Predictions of a model fitted to DFT (not simulated directly).

ML-r²SCAN+rVV10 predicts that amorphous LaPSe (atomic ratio La:P:Se = 31:8:61) (remark: a learned potential made the glass) has a density of 5.50 g/cm³. ML-r2SCAN predicts that the (100) surface of Mo$_3$C (molybdenum carbide) (space group Pmmn) has a work function of 4.64 eV.